ML estimates for possibly hypothetical materials

When Ba₂Ca₄Hg₃B₆O₁₈ in C222 is calculated with ML-r2SCAN, the static dielectric constant κ is 12.0.
We ran ML-r2SCAN and r2SCAN+rVV10 on FrSnCl₃ in Pnma and found that its static dielectric constant κ is 16.2.
When NaBaP in P6̄2m is calculated with ML-r2SCAN and r2SCAN+rVV10, the static dielectric constant κ is 17.5.
We ran ML-r2SCAN on TmTaO₄ (thulium orthotantalate) in C2/c and found that its static dielectric constant κ is 18.6.